Calculated results with some random noise added

4H-SiC, defect pair of the hydrogen interstitial and a boron atom occupying a silicon lattice site / approximate HSE06 / complex binding energy (positive if bound) for (B(Si)–H(i))′ formed from B(Si)′ + H(i)×: 1.61 eV